A fitted model's guesses for possibly hypothetical materials:

Formula; Space group; System; Functional; Remark; Result
Gd on a diamond(001) substrate; -; -; ML-r²SCAN; -; γ_int 2.11 J/m2
triniobium aluminide; No. 86; Nb and Al on each other's sites, charge: 0; ML-r²SCAN; -; formation energy of a pair of neighbouring anti-site defects 1.19 eV
1L-MoS₂ on an In(001) electrode; -; -; ML-r2SCAN+rVV10; -; unrelaxed work of adhesion 0.43 J/m2
K₈Np₄S₉Se₃; No. 212; temperature: 300 K; ML-r2SCAN+rVV10; -; monoisotopic lattice thermal conductivity 1.49 W m-1 K-1
junction between PbHfₓGe₁₋ₓO₃ (x = 0.75) and KNbO₃, strained to PrScO₃ (001); -; -; an ML model of a dielectric-dependent hybrid + spin-orbit coupling; this method failed a lab check; conduction band lineup (KNbO₃ measured from PbHf₀.₇₅Ge₀.₂₅O₃) -1.13 eV
C₁₀H₁₀BrNS; No. 2; -; ML-HSE06; -; estimated energy gap 3.77 eV
Ag₇Cr₈Hf₈MnSe₃₂; No. 42; (010) surface plane; ML-r²SCAN; -; surface energy per unit area 0.49 J/m2
Li2TeN2; P63/m; -; ML-r²SCAN; -; effective mass of holes 1.07 m0
amorphous SiO2/HfO2 with an oxide layer of 50% Ba and 50% Pm; -; -; ML-r²SCAN; "a learned potential made the glass; this method failed a lab check; the HfO2 is largely crystalline"; threshold voltage shift -1.023 V
GdGe₂Pd₂; No. 99; -; ML-r²SCAN; -; estimated energy gap 0.00 eV
MnRu₃Y₂; No. 194; -; ML-r²SCAN; -; estimated energy gap 0.00 eV
yttrium oxysulfate; No. 97; (112) surface plane; an ML model of the study of adsorption in HSE06 (starting from r2SCAN's structures); -; hydrogen adsorption energy calculated with the HSE06 hybrid functional 0.91 eV
monoclinic Rb₂PaF₇(001)/rhombohedral Al₂O₃(0001) stack; -; -; ML-r2SCAN+rVV10 with HSE06 band edges; -; valence band lineup (Rb₂PaF₇ measured from Al₂O₃) -2.53 eV
ErFe6Si6; Cmcm; -; ML-r²SCAN; 4f levels left out; estimated energy gap 0.00 eV
Pd₃Sb; No. 139; (114) surface plane; ML-RPBE; -; oxygen adsorption energy calculated with the RPBE functional 1.57 eV
HfRh2; Pnma; -; ML-r²SCAN; -; E_form -0.88 eV per atom
1L-GaTe on a Nb₂CS₂ electrode; -; -; ML-r2SCAN+rVV10; -; unrelaxed work of adhesion 0.27 J/m2
RaSr3F8; Pm-3m; -; ML-r2SCAN and HSE06; -; static dielectric constant κ 7.3
SnGe4; I41/a; -; ML-r2SCAN+rVV10; -; elastic shear modulus 43.5 GPa
amorphous zirconium lanthanum oxynitride (Zr₀.₆₆La₀.₃₄O₀.₇₃₂N₀.₇₃₂); -; -; ML-r2SCAN+rVV10; a learned potential made the glass; E_form -2.64 eV per atom
bismuth antimonate; No. 9; -; ML-r2SCANh; -; high-frequency dielectric constant ε_∞ 4.66
Al₂Ca₃F₁₂; No. 58; temperature: 300 K; ML-r²SCAN; -; monoisotopic lattice thermal conductivity 2.04 W m-1 K-1
CaGeP2; I-42d; (110) surface; ML-r2SCAN+rVV10; -; surface energy per unit area 0.78 J/m2
Cu₈Y; No. 139; (001) surface plane; ML-RPBE; -; hydrogen adsorption energy calculated with the RPBE functional -0.29 eV
C₁₃H₂₁NO₃; No. 4; (101̄) surface plane; ML-r²SCAN; -; IP 5.28 eV
PtTe2 on diamond(111); -; -; ML-r²SCAN; -; γ_int 3.65 J/m2
Th5Al2N6F8; I4; -; ML-r²SCAN; -; effective mass of holes 1.34 m0
H₃OsZr; No. 63; -; ML-r2SCAN+rVV10; -; E_form -0.38 eV per atom
Sc2Mg3Pd4; P-3m1; -; ML-r²SCAN; -; estimated energy gap 0.00 eV
As₄Pa₃Pt₅Rb₃Te₉; No. 4; -; ML-r2SCAN and r2SCAN+rVV10; -; high-frequency dielectric constant ε_∞ 11.5
Cd0.125Mg0.875Se0.875Te0.125/InP on GaAs0.375Sb0.625(001); -; -; ML-HSE06 + spin-orbit coupling; this method failed a lab check; conduction band lineup (InP measured from Cd₀.₁₂₅Mg₀.₈₇₅Se₀.₈₇₅Te₀.₁₂₅) -0.66 eV
Au₆CaGe₄; No. 187; neutral germanium vacancy (VGe), Ge-rich conditions; ML-r²SCAN; -; E_f 0.08 eV